Machine-learning estimates, not calculations

{"compound": "4H-SiC", "system": "N on C moving with a neighbouring V_C in charge state -3", "method": "ML-estimated HSE06", "activation energy for migration [eV]": 3.99}
{"compound": "ZrO2", "space_group": "P42/nmc", "system": "Sn migration by the interstitial mechanism, tetragonal, charge +2", "method": "surrogate r2SCAN", "migration barrier [eV]": 1.76}
{"compound": "Al2O3", "system": "Mo_int carrying total charge 0, θ-phase", "method": "ML-r2SCAN", "rate-limiting migration barrier [eV]": 0.52}